Neural-network predictions for materials that may not exist

InAs0.5625P0.4375/In0.75Al0.25P on Si0.5Ge0.5(001) was studied in ML-HSE06 with spin–orbit coupling (remark: this method failed a lab check), where its hole barrier from the first layer into the second equals 0.61 eV.

Within ML-r2SCAN+rVV10, monolayer PtSe2 on PdBi2 is found to have a unrelaxed work of separation of 0.43 J/m².

Within ML-r2SCAN, quasi-harmonic to first order, MnAgGa [P3m1] is found to have a mean linear thermal expansion at 300 K by r2SCAN of 21.5 10⁻⁶/K.

Ca5Zn3Si4O16 [P-1] was studied in ML-r2SCAN+U, where its energy of formation equals -3.00 eV/atom.

amorphous Ge7Ga11Te31S51 was studied in ML-r2SCAN with HSE06's shift (remark: a learned potential made the glass; this method failed a lab check), where its predicted Tauc gap equals 0.88 eV.

Within ML-r2SCAN+rVV10, BaYAgTe3 [Cmcm] is found to have a hole mass of 0.44 m_e.

Mn incorporated on the Al sublattice in Cu2ZnAl2Se5 [Cm] was studied in an ML model of the study of a defect (r2SCAN, against HSE06's band edges) (remark: further charges may be stable), where its defect's formation energy in mid-gap, under the growth that favours it equals -0.35 eV.

Within ML-r2SCAN+rVV10, Rb4CdP2 [R-3m] is found to have a mean electron mass of 0.30 m_e.

Within ML-r2SCAN+rVV10, NbTe5 [Cmcm] is found to have a plasma frequency of 3.06 eV.

Al(001)/Zr-terminated orthorhombic perovskite-structured CaZrO3(010) was studied in ML-r2SCAN+rVV10 (remark: this method failed a lab check), where its work of separation equals 1.26 J/m².

Within ML-r2SCAN+D4, W5Se2S3O5 [P63mc] (temperature: 300) is found to have a mean lattice thermal conductivity with one isotope of each element at 300 K by the Boltzmann equation in r2SCAN of 54 W/(m K).

K2Ba12NaSi3S12 [I-4] was studied in ML-r²SCAN, where its hole mass equals 5.9 m_e.

Within ML-HSE, Ga–Si–As–Te glass (13 at.% Ga, 14 at.% Si, 29 at.% As and 44 at.% Te) (remark: a learned potential made the glass) is found to have a predicted gap without tail states of 1.59 eV.

Ca3ZnWO7 [I41/a] was studied in ML-r²SCAN, where its energy of formation equals -2.78 eV/atom.

Ti4BiSe8 [P21/c] was studied in ML-r²SCAN, where its predicted band gap equals 0.00 eV.

The (001) surface of La12SnGe5 [Immm] was studied in an ML model of the study of adsorption in HSE06 (starting from r2SCAN's structures), where its adsorption energy of O by HSE06 equals -3.19 eV.

Ga4V2O9 [P-3c1] was studied in ML-r²SCAN, where its energy of formation equals -2.22 eV/atom.

amorphous Si61Zn19Se20 was studied in ML-r²SCAN (remark: a learned potential made the glass), where its static dielectric constant equals 13.6.

a film of LaCuOS(102) on Ta3N5(001) was studied in ML-r2SCAN+rVV10 (remark: this method failed a lab check), where its work of separation equals 1.68 J/m².

The (001) facet of CaRh2Ge2 [P4/nmm] was studied in ML-r²SCAN, where its adsorption energy of CO by r2SCAN equals -1.52 eV.

RbSc22Ga8CN17 [R3] was studied in ML-r²SCAN, where its shear modulus equals 78 GPa.

Within ML-r²SCAN, a neutral vacant O site in gillespite II (BaFeSi4O10) (O-rich) is found to have a defect formation energy of 5.32 eV.

an YSe/c-BN(001) Schottky junction was studied in ML-r²SCAN, where its interface energy equals 3.09 J/m².

Within an ML model of a dielectric-dependent hybrid with spin–orbit coupling, β-AlIn0.5Ga0.5O3/β-In0.25Ga1.75O3 on β-Ga2O3(010) (remark: this method failed a lab check) is found to have a hole barrier from the first layer into the second of -0.01 eV.

Within ML-r²SCAN, the (11-20) facet of Na8ZrO6 [R-3] is found to have a surface energy of 0.59 J/m2.

Within ML-r2SCAN+U, PdPt2VO7 [P-1] is found to have an energy of formation of -1.16 eV/atom.

Within ML-r²SCAN, amorphous Al75Si22Mg3 oxide (remark: a learned potential made the glass) is found to have a formation energy of -3.06 eV/atom.

BeHf on top of HfSiO4 was studied in ML-r²SCAN (remark: a learned potential made the glass), where its unrelaxed work of separation equals 2.93 J/m².

ScGaAl2O6 [C2/c] was studied in ML-r²SCAN (remark: without LO-TO splitting), where its top optical phonon equals 851 cm-1.

IrGe on ZnTe(001) was studied in ML-r²SCAN, where its interface energy equals 1.11 J/m².

Within ML-r2SCAN+rVV10, RbNa2TlGe3Br12 [C2] is found to have a predicted band gap of 2.23 eV.

Within ML-r2SCAN+rVV10, C10H10Cl2N2O4 [P21/c] is found to have a mean electron mass of 4.8 m_e.